Machine-learning estimates, not calculations

crystal  space group  case  functional  result
o-HfO2  #29  pair made of a Mn atom occupying a Hf lattice site and a K atom occupying a Hf lattice site  ML-estimated HSE06  association energy (energy cost of separating the pair) for K_Hf³⁻ + Mn_Hf²⁻ -> (K_Hf-Mn_Hf)⁵⁻ -0.72 eV
theta-Al2O3  -  pair made of H in an interstitial position and a Mn atom occupying an Al lattice site  ML-estimated HSE06  association energy (energy cost of separating the pair) for neutral pair from neutral constituents 3.19 eV
zinc blende SiGe  -  pair made of a P atom occupying a Ge lattice site and a Mg atom occupying a Si lattice site, long-range-ordered alloy  surrogate HSE06  association energy (energy cost of separating the pair) for Mg_Si⁻ + P_Ge⁺ -> (Mg_Si-P_Ge)⁰ 1.08 eV
wurtzite GaN  #186  pair made of interstitial N and interstitial Ga  surrogate HSE06  association energy (energy cost of separating the pair) for neutral pair from neutral constituents 3.03 eV
beta-Ga2O3  #12  pair made of a Te atom occupying an O lattice site and a Cl atom occupying an O lattice site  ML-HSE06  association energy (energy cost of separating the pair) for Fermi level in the middle of the gap 0.15 eV
alpha-quartz SiO2  P3221  Cd on Si's site next to interstitial Cu  ML-HSE06  association energy (energy cost of separating the pair) for neutral pair from neutral constituents 7.28 eV
2H-AlN  -  pair made of a Sn atom occupying an Al lattice site and a Ga atom occupying an Al lattice site  ML-estimated HSE06  association energy (energy cost of separating the pair) for Fermi level in the middle of the gap 0 eV
zinc blende GaAs  -  pair made of a Li atom occupying a Ga lattice site and a F atom occupying an As lattice site  estimated HSE06  association energy (energy cost of separating the pair) for Fermi level in the middle of the gap 2.32 eV
rutile SnO2  #136  pair made of F in an interstitial position and an Al atom occupying a Sn lattice site  ML-estimated HSE06  association energy (energy cost of separating the pair) for neutral pair from neutral constituents 0.98 eV
2H-WS2  #194  pair made of a Mn atom occupying a W lattice site and a Ga atom occupying a W lattice site  ML-HSE06  association energy (energy cost of separating the pair) for Ga_W⁻ + Mn_W⁰ -> (Ga_W-Mn_W)⁻ 0.7 eV
bixbyite In2O3  Ia-3  As on O's site next to Ba on In's site  ML-predicted HSE06  association energy (energy cost of separating the pair) for As_O³⁺ + Ba_In⁻ -> (As_O-Ba_In)²⁺ 2 eV
CuAu-I ordered InGaAs2  P-4m2  I on As's site next to Mo on In's site, an ordered alloy  surrogate HSE06  association energy (energy cost of separating the pair) for Fermi level at the valence band maximum -0.36 eV
diamond-cubic Ge  Fd-3m  Te on Ge's site next to Te on Ge's site  ML-predicted HSE06  association energy (energy cost of separating the pair) for Fermi level at the valence band maximum -1.63 eV
zircon-type HfSiO4  -  pair made of Co in an interstitial position and a Hf monovacancy  ML-predicted HSE06  association energy (energy cost of separating the pair) for V_Hf⁻ + Co_i²⁺ -> (V_Hf-Co_i)⁺ 4.88 eV
alpha-quartz GeO2  #152  pair made of an Y atom occupying a Ge lattice site and a La atom occupying a Ge lattice site  surrogate HSE06  association energy (energy cost of separating the pair) for La_Ge⁰ + Y_Ge⁻ -> (La_Ge-Y_Ge)⁻ 0.85 eV
diamond cubic Si  Fd-3m  Ge on Si's site next to Pd on Si's site  ML-estimated HSE06  association energy (energy cost of separating the pair) for Ge_Si⁰ + Pd_Si²⁺ -> (Ge_Si-Pd_Si)²⁺ 0.04 eV
m-ZrO2  -  pair made of a W atom occupying a Zr lattice site and a Si atom occupying a Zr lattice site  ML-predicted HSE06  association energy (energy cost of separating the pair) for neutral pair from neutral constituents 0.13 eV
cubic C  #227  pair made of Li in an interstitial position and a substitutional Al dopant  ML-estimated HSE06  association energy (energy cost of separating the pair) for Al_C⁻ + Li_i⁺ -> (Al_C-Li_i)⁰ 1.92 eV
orthorhombic Si2N2O  #36  pair made of a F atom occupying a N lattice site and an As atom occupying a N lattice site  estimated HSE06  association energy (energy cost of separating the pair) for As_N⁰ + F_N⁰ -> (As_N-F_N)⁰ 0.82 eV
molybdenite (MoS2)  #194  pair made of a Se atom occupying a S lattice site and a Na atom occupying a Mo lattice site  ML-HSE06  association energy (energy cost of separating the pair) for Na_Mo³⁻ + Se_S⁰ -> (Na_Mo-Se_S)³⁻ -0.06 eV
zinc-blende ZnS  F-43m  In on Zn's site next to Sn on Zn's site  surrogate HSE06  association energy (energy cost of separating the pair) for In_Zn⁺ + Sn_Zn²⁺ -> (In_Zn-Sn_Zn)³⁺ -0.72 eV
β-Si3N4  -  pair made of Be in an interstitial position and a Si monovacancy  ML-HSE06  association energy (energy cost of separating the pair) for V_Si⁻ + Be_i²⁺ -> (V_Si-Be_i)⁺ 3.7 eV
hexagonal BN  -  pair made of an O atom occupying a N lattice site and a Ge atom occupying a B lattice site  ML-estimated HSE06  association energy (energy cost of separating the pair) for Ge_B⁺ + O_N⁺ -> (Ge_B-O_N)²⁺ -1.48 eV
zinc-blende InP  F-43m  Ga on In's site next to a vacancy of In  surrogate HSE06  association energy (energy cost of separating the pair) for Ga_In⁰ + V_In³⁻ -> (Ga_In-V_In)³⁻ -0.02 eV
4H-SiC  P63mc  B on C's site next to Ge on C's site  estimated HSE06  association energy (energy cost of separating the pair) for B_C⁰ + Ge_C⁺ -> (B_C-Ge_C)⁺ 1.13 eV
zinc blende GaP  #216  pair made of a Sn atom occupying a Ga lattice site and a Sn atom occupying a Ga lattice site  ML-predicted HSE06  association energy (energy cost of separating the pair) for Sn_Ga⁺ + Sn_Ga⁺ -> (Sn_Ga-Sn_Ga)²⁺ -0.34 eV
zinc blende GaSb  #216  pair made of a Si atom occupying a Sb lattice site and an Ag atom occupying a Ga lattice site  surrogate HSE06  association energy (energy cost of separating the pair) for Ag_Ga⁻ + Si_Sb⁻ -> (Ag_Ga-Si_Sb)²⁻ -0.14 eV
cubic ZnSe  -  pair made of Co in an interstitial position and a Fe atom occupying a Zn lattice site  surrogate HSE06  association energy (energy cost of separating the pair) for neutral pair from neutral constituents 0.3 eV
cubic Sc2O3  Ia-3  Se on O's site next to a vacancy of Sc  surrogate HSE06  association energy (energy cost of separating the pair) for neutral pair from neutral constituents 4.34 eV
cubic CdTe  -  pair made of a Ta atom occupying a Cd lattice site and a Br atom occupying a Te lattice site  ML-HSE06  association energy (energy cost of separating the pair) for Br_Te⁺ + Ta_Cd⁺ + e⁻ -> (Br_Te-Ta_Cd)⁺ -0.14 eV
tetragonal ZrSiO4  #141  pair made of a Nb atom occupying a Zr lattice site and a Mg atom occupying a Si lattice site  ML-HSE06  association energy (energy cost of separating the pair) for Mg_Si²⁻ + Nb_Zr⁺ -> (Mg_Si-Nb_Zr)⁻ 1.14 eV
romarchite (SnO)  -  pair made of H in an interstitial position and a C atom occupying an O lattice site  ML-HSE06  association energy (energy cost of separating the pair) for C_O⁰ + H_i⁺ -> (C_O-H_i)⁺ 0.61 eV